Properties predicted by machine learning for known or invented materials (not simulated directly):

Compound & Space group & System & Functional & Remark & Result \\
\hline
CdGa$_{4}$Bi$_{4}$Se & #160 & (12$\bar{3}$2)-oriented surface & ML-r2SCAN+rVV10 & - & γ$_{surf}$ 0.6 J m-2 \\
monolayer MoSSe (S side down) on As(01-12) & - & - & ML-r2SCAN+rVV10 with HSE06 band edges & this method failed a lab check & Schottky barrier height for electrons 0.3 eV \\
OsAs$_{2}$(010)/KLaS$_{2}$(10$\bar{1}$4) interface & - & - & ML-r2SCAN+rVV10 with HSE06 band edges & - & VBO (film − the substrate) 0.9 eV \\
ZrTe2 & Fd-3m & neutral Te vacancy, Te-rich & ML-r2SCAN & - & defect formation enthalpy ΔH$_{f}$ 2.4 eV \\
InAs/Al0.5Ga0.5N on ZnO(10−10) & - & - & ML-HSE06 + SOC & this method failed a lab check & CBO (second layer − the first layer) 1.2 eV \\
BaMgAu$_{5}$Si$_{2}$ & #164 & - & ML-r2SCAN & - & plasma frequency 4.6 eV \\
Cs$_{2}$O(0001)/SnF$_{4}$(001) interface & - & - & ML-r2SCAN+rVV10 with HSE06 band edges & - & VBO (film − the substrate) 4.8 eV \\
amorphous Zn50In26Ga14As10 oxide & - & - & ML-r2SCAN & a learned potential made the glass & dielectric constant κ (static) 13 \\
K3ScBr6 & P21/c & - & ML-r2SCAN+rVV10 & - & effective mass of holes 9 m₀ \\
MgIn2SnN4 & Pc & - & ML-r2SCAN+rVV10, without spin-orbit coupling, averaged at 300 K, over all directions & - & average hole effective mass 1.5 m₀ \\
SrTl(110) on a Cu$_{2}$ZnGeSe$_{4}$(101) substrate & - & - & ML-r2SCAN+rVV10 & this method failed a lab check & W$_{sep}$ 1.5 J m-2 \\
ScAs(100)/MgTe(11$\bar{2}$0) stack & - & - & ML-r2SCAN+rVV10 with HSE06 band edges & this method failed a lab check & Schottky barrier height for electrons 1.7 eV \\
ordered Cd$_{0.2}$Zn$_{0.8}$Se$_{0.8}$S$_{0.2}$ & #82 & (0 0 1)-oriented surface & ML-r2SCAN+rVV10 & - & γ$_{surf}$ 0.7 J m-2 \\
La$_{2}$FePt$_{3}$Cd$_{4}$ & #139 & - & ML-r2SCAN & - & estimated energy gap 0.0 eV \\
GdYO$_{2}$S & #9 & - & ML-r2SCAN & - & estimated energy gap 3.5 eV \\
ZnGeO$_{3}$ & #148 & Cl-on-O substitution & ML-HSE06 & further charges may be stable & (+1/0) thermodynamic transition level above the valence band edge 4.4 eV \\